* melt-quenched amorphous Si39P16Te29Se16: ML-r2SCAN+rVV10 (remark: a learned potential made the glass) Young modulus 26.6 GPa
* K(110) on a Ta2Si(101) (CuAl2 structure) substrate: ML-r2SCAN+rVV10 (remark: this method failed a lab check) W_sep 1.10 J/m²
* R-3m CaCN2(01-12) on F-43m GaP(110), fit 2: ML-r2SCAN+rVV10 with HSE06 band edges E_v(film) - E_v(substrate) -1.99 eV
* melt-quenched amorphous (Y2O3)0.527(ZrO2)0.473: ML-r2SCAN with HSE06's shift (remark: a learned potential made the glass; this method failed a lab check) predicted Tauc optical gap 5.28 eV
* B12N5 (C222), (001)-oriented surface: ML-r2SCAN E_vac − E_F 5.42 eV
* Ca8Cr7O32S (P1): ML-r2SCAN shear elastic modulus 29.9 GPa
* NiP8Sn8Tb4 (R-3m): ML-r2SCAN K_0 66 GPa
* YGa8Hg7Pd (I-4): ML-r2SCAN resistivity ρ at 300 K 64 uOhm cm
* film of monoclinic Sr2Ru3O10(10-1) on cubic Sc2O3(110): ML-r2SCAN+rVV10 with HSE06 band edges (remark: this method failed a lab check) E_c − E_F at the interface 3.70 eV
* MgO4Sb2 (P4_2/mbc), neutral Vac_O, O-rich conditions: ML-r2SCAN formation energy E_f 4.11 eV
* C8Cr19 (Cm): ML-r2SCAN formation energy per atom 0.09 eV atom⁻¹
* Sn(100) on a LiF(110) (rock salt structure) substrate: ML-r2SCAN+rVV10 with HSE06 band edges E_c − E_F at the interface 6.11 eV